Output of a DFT surrogate for real and hypothetical materials

formula & symmetry & case & theory & remark & result \\
\hline
tetragonal ZrO$_2$(100) deposited on SrZnO$_2$(101) & - & - & ML-r2SCAN+rVV10 with HSE06 band edges & - & valence offset (film less substrate) -0.53 eV \\
ZnGeAsP & I212121 & - & ML-DFT (r2SCAN) & - & electron effective mass 0.252 electron masses \\
ThCo$_9$Si$_4$Pd & P4$_2$nm, tetragonal & - & ML-DFT (r2SCAN) & - & formation energy -0.37 eV per atom \\
nickel indium carbide (Ni$_3$InC) & Cmcm, orthorhombic & - & ML-DFT (r2SCAN) & - & mean linear thermal expansion at 300 K 12.0 ppm/K \\
indium zirconium tantalum oxide (InZrTaO$_6$) & P4$_2$nm, tetragonal & - & ML-DFT (r2SCAN) & - & static dielectric constant 27.6 \\
amorphous Zr$_{65}$B$_{35}$ & - & - & ML-DFT (r2SCAN) & a learned potential made the glass; the modulus is about 15% above a fully relaxed glass's & Young's modulus 121 GPa \\
MgMnFeO4 & P4122 & - & ML-DFT (r2SCAN) & without LO-TO splitting & highest zone-center phonon 681 cm⁻¹ \\
scandium silver tin phosphide (Sc$_3$Ag$_2$Sn$_2$P$_4$) & P-42$_1$m, tetragonal & - & ML-r2SCAN+rVV10 & - & shear modulus 40.0 GPa \\
scandium molybdenum nitride (Sc$_2$Mo$_3$N$_8$) & P2$_1$2$_1$2, orthorhombic & - & ML-DFT (r2SCAN) & without LO-TO splitting & highest zone-center phonon 975 cm⁻¹ \\
TiSe$_2$(0001)/SrTa$_4$O$_{11}$(10-12) & - & - & ML-r2SCAN+rVV10 & this method failed a lab check & work of separation 0.39 J/m² \\
barium strontium oxide (Ba$_3$Sr$_4$O$_7$) & Immm, orthorhombic & substitutional Li on the Sr site, in the growth that favours it most & ML-r2SCAN with HSE06 band edges & further charges may be stable & formation energy with Fermi level in mid gap 0.24 eV \\
cubic GaN(110)/CsHgF$_3$(100) & - & - & ML-r2SCAN+rVV10 & this method failed a lab check & work of separation 1.90 J/m² \\